Estimates for ideal, clean interfaces

* P42/mnm SnO2(110) on C2/c BiVO4(010): estimated r²SCAN+rVV10 work per unit area to separate the interface into two free surfaces 1.3 J/m2
* tetragonal TiAl (110)/cubic Fe3O4 (100) interface: estimated r²SCAN+rVV10 work per unit area to separate the interface into two free surfaces 3.4 J/m2
* cubic SrO (100)/half-Heusler LiAlSi (100) interface: estimated r²SCAN+rVV10 work per unit area to separate the interface into two free surfaces 1.5 J/m2
* hexagonal Hf (10-10)/cubic Yb (100) interface: estimated r²SCAN+rVV10 work per unit area to separate the interface into two free surfaces 2.1 J/m2